Learned estimates of DFT results for real and hypothetical materials.

| compound | symmetry | theory | bulk modulus [GPa] |
|---|---|---|---|
| Au1 Ir2 Nb2 | P4/mbm | ML-DFT (r2SCAN) | 245 |
| Au2 Ge5 Hf6 La9 N2 Sr3 | Pmmm | ML-DFT (r2SCAN) | 65 |
| Co2 Ge3 Rh4 Sm3 | I4/mmm | ML-DFT (r2SCAN) | 133 |
| Au1 In2 Pt1 | P$\bar{3}$m1 | ML-DFT (r2SCAN) | 104 |
| Au1 Ca8 Gd15 O32 | Cm | ML-DFT (r2SCAN) | 110 |
| Al32 Ge4 Na5 | P4mm | ML-r2SCAN+rVV10 | 60 |
| At4 Li2 Zn1 | I$\bar{4}$2m | ML-r2SCAN+rVV10 | 13.6 |
| Al2 N3 Sb1 Th2 | C2/m | ML-DFT (r2SCAN) | 104 |
| CaHf3O | Fd-3m | ML-DFT (r2SCAN) | 101 |
| P1 Se2 Sn1 Tl1 | P$\bar{1}$ | ML-r2SCAN+rVV10 | 21.4 |
| Ba3CoO4 | C2/c | ML-r2SCAN+U | 73 |
| NiTe4Pd3Rh | P21/c | ML-DFT (r2SCAN) | 102 |
| O5 Ta1 V1 | P4/n | ML-DFT (r2SCAN) | 47.3 |
| Al1 Mg2 O8 Sm3 | P4/mcc | ML-DFT (r2SCAN) | 165 |
| Al1 As2 N3 Sc1 Ti6 | P3$_{1}$21 | ML-DFT (r2SCAN) | 167 |
| Zr4Cr4CuO15 | I4 | ML-r2SCAN+U | 204 |